Throughout this document, values are a machine-learned model's estimates of what the named functional would produce, not calculations or measurements. Some random noise has been added.

The surrogate HSE06 pair binding energy (> 0 is attractive) for neutral pair from neutral constituents for Ta on Si's site next to interstitial Ta in diamond cubic Si (Fd-3m) is 1.87 eV.
For Ca on Ge's site next to interstitial W in diamond-cubic Ge (Fd-3m), the surrogate HSE06 binding energy of the complex (neutral pair from neutral constituents, energy released on pairing) is about 1.7 eV.
The pairing energy (positive means attraction) for neutral pair from neutral constituents obtained with surrogate HSE06 for a palladium–tantalum defect pair ($\mathrm{Pd_{i}}$–$\mathrm{Ta_{i}}$) in diamond cubic Si is 0.94 eV.
Turning to La on Ge's site next to Sb on Ge's site in diamond-cubic Ge (Fd-3m), the surrogate HSE06 binding energy Eb (neutral defects, positive means attraction) amounts to 1.9 eV.
Property: binding energy (positive if they attract) (between neutral defects); system: Mn_Si-Co_Si in zinc blende Si₀.₅Ge₀.₅ (an ordered alloy); surrogate HSE06 value: 0.7 eV.
Result for interstitial Ag next to interstitial Pt in zinc-blende SiGe (F-43m, an ordered alloy), surrogate HSE06 level, pairing energy (positive if bound) for neutral pair from neutral constituents: 1.3 eV.
The E_bind (positive = bound) for neutral pair from neutral constituents for the Bi_Ge–Zrᵢ center in Ge, according to surrogate HSE06, is 0.2 eV.
The entry for N on Si's site next to vanadium on Ge's site in zinc-blende SiGe (F-43m, an ordered alloy) records the surrogate HSE06 binding energy (positive if they attract) (between neutral defects) as 1.77 eV.
The surrogate HSE06 total binding energy (neutral cluster relative to all its separate neutral parts, positive if bound) for a dopant-vacancy complex of composition MgSe2V in diamond-cubic germanium (Fd-3m) is about 6.0 eV.
The table lists the surrogate HSE06 total binding energy (fully separated minus clustered, neutral charge states throughout) for a vacancy whose nearest neighbours include one Ga and two Al in diamond cubic Si (Fd-3m) as about 3.9 eV.
If surrogate HSE06 is used for Cl on a lattice site neighboring a vanadium interstitial in germanium (Ge), the resulting binding energy (energy cost of separating the pair) for neutral defects is 2.2 eV.
At the surrogate HSE06 level, the pairing energy (> 0 is attractive) for neutral pair from neutral constituents for the Ag_Si-Cu_i complex in elemental silicon is 1.5 eV.
What does surrogate HSE06 give for the E_bind (neutral pair from neutral constituents, > 0 is attractive) of the (Na_Si + Ga_Si) complex in Si? 1.0 eV.
In surrogate HSE06, the sequential binding energy (energy with which the preformed neutral cluster holds one further neutral interstitial) associated with a vacancy decorated with two Ga on adjacent substitutional sites in Ge with an extra platinum atom between lattice sites attached is 3.70 eV.
